Machine-learning estimates, not calculations

baddeleyite-type hafnium oxide, cobalt–hydrogen defect pair ($\mathrm{Co_{i}}$–$\mathrm{H_{i}}$); estimated HSE06 (remark: shallow levels aren't counted); transition level above valence band (0/-1): 4.49 eV
HfZrO4 (Pc), As on O's site next to Ti on Zr's site, an ordered alloy; ML-predicted HSE06 (remark: shallow levels aren't counted); transition level above valence band (+5/+3): 1.78 eV